Machine-learning estimates for real and hypothetical materials:

ML-r2SCAN gives a (0 1 1)-oriented Ca1 Ni1 Si2 surface (Pm, monoclinic) a work function of 3.02 eV.
ML-r2SCAN predicts that Ba7Sc(BS3)6 (R-3) (remark: without LO-TO splitting) has a highest optical phonon frequency at Γ of 878 cm⁻¹.
ML-r²SCAN+rVV10 predicts that a (1 1 1)-oriented In2 Te1 surface (Fmmm, orthorhombic) has a work function of 4.03 eV.
ML-RPBE gives a (2 0 -1)-oriented Sn4 V3 surface (C2/m, monoclinic) a RPBE ΔE_ads(*S) of -1.33 eV.